Estimates, from a fitted model

# ML-estimated electrical resistivity [μΩ cm]; ML-estimated thermal conductivity [W/(m K)]; ML-estimated bulk modulus K [GPa]; ML-estimated Debye temperature [K]
Ir1 Yb5 60 1.08 37 133